# Predictions of a model fitted to DFT

interface between Ni(111) and scheelite-type LiYF₄(112); ML-r2SCAN+rVV10 with HSE06 band edges; electron Schottky barrier 4.21 eV
Ba(110) on BaF2(111) (fluorite structure); ML-r2SCAN+rVV10 with HSE06 band edges; electron Schottky barrier 1.17 eV
interface between Pt₃Sn(111) and ZrO2-ended cubic perovskite-type BaZrO₃(001); ML-r2SCAN+rVV10 with HSE06 band edges; electron Schottky barrier 2.29 eV
interface between Ru(0001) and fluorite-type CaF₂(111); ML-r2SCAN+rVV10 with HSE06 band edges; electron Schottky barrier 3.82 eV
interface between Mo(110) and baryte-type BaSO₄(001); ML-r2SCAN+rVV10 with HSE06 band edges; electron Schottky barrier 3.39 eV
interface between Cu₃Au(111) and orthorhombic perovskite-type NaTaO₃(120); ML-r2SCAN+rVV10 with HSE06 band edges; electron Schottky barrier 0.24 eV
interface between Pb(001) and ilmenite-type ZnTiO₃(101̄4); ML-r2SCAN+rVV10 with HSE06 band edges; electron Schottky barrier 0.94 eV
interface between Pt(111) and paratellurite-type TeO₂(101); ML-r2SCAN+rVV10 with HSE06 band edges; electron Schottky barrier 2.10 eV
interface between Pt(001) and SiO₂(001) (α-cristobalite type); ML-r2SCAN+rVV10 with HSE06 band edges; electron Schottky barrier 4.06 eV
interface between Mg(0001) and berlinite-type AlPO₄(101̄2); ML-r2SCAN+rVV10 with HSE06 band edges; electron Schottky barrier 2.00 eV
interface between Ru(0001) and Ca-ended orthorhombic perovskite-type CaSnO₃(010); ML-r2SCAN+rVV10 with HSE06 band edges; electron Schottky barrier 0.60 eV
interface between Tl(0001) and TiO2-ended cubic perovskite-type BaTiO₃(001); ML-r2SCAN+rVV10 with HSE06 band edges; electron Schottky barrier -0.03 eV